Rough figures, taken from calculations and perturbed at random.

The short answer is that the approximate r2SCAN ΔE (substituting for Si in Si atomic layer 3, relative to the main interface site) for Ge on (110) Si with B substitution for either Ge or Si at the interface (impurity sheet density 1.59×10¹⁴ cm⁻²) is about 0.2 eV.
As for Na as an interstitial at the interface of Si0.5Ge0.5 on Si(001) (1.69×10¹⁴ per cm²) (remark: the alloy is an ordered stand-in), the interstitial energy in the Si0.5Ge0.5 interior with respect to the main interface site with approximate r2SCAN comes out at about 0.0 eV.
If you need the energy on the substitutional site in the interior of Ge relative to the main interface site for Sb in place of Ge at the interface of GaAs on Ge(001) (1.55×10¹⁴ per cm²), approximate r2SCAN gives 0.11 eV.
In this work, the E_rel (Si site, Si0.75Ge0.25 interior, main interface site = 0) for tellurium occupying Ge or Si lattice sites at the interface of Si0.75Ge0.25 on (001)-oriented silicon (impurity sheet density 1.69×10¹⁴ cm⁻²) (remark: the alloy is an ordered stand-in) at the approximate HSE06 level is about -0.01 eV.
Our approximate HSE06 estimate of the relative energy (Ga site in the 2nd atomic layer of In0.5Ga0.5As vs. main interface site) for B in place of Al, Ga or In at the interface of In0.5Al0.5As on In0.5Ga0.5As(001) (1.44×10¹⁴ per cm²) is about -0.03 eV.
Applied to Ge on (110) Si with Mg substitution for either Ge or Si at the interface (impurity sheet density 1.59×10¹⁴ cm⁻²), approximate HSE06 gives the energy on the substitutional site in the interior of Ge relative to the main interface site as -0.1 eV.
We report the approximate r2SCAN E_rel (N site, GaN interior, main interface site = 0) for O in place of N at the interface of Al0.25Ga0.75N on GaN(0001) (2.85×10¹⁴ per cm²) as -0.07 eV.
Applied to Al in place of Ga or In at the interface of In0.25Ga0.75N on GaN(0001) (2.85×10¹⁴ per cm²), approximate r2SCAN gives the ΔE vs. main interface site (replacing Ga, GaN atomic layer 5) as 0.03 eV.
Question: For Al in place of Ga or In at the interface of In0.25Ga0.75N on GaN(0001) (2.85×10¹⁴ per cm²), what is the site energy w.r.t. the main interface site (substituting for Ga, 1st GaN atomic layer) in approximate r2SCAN? Answer: 0.02 eV.
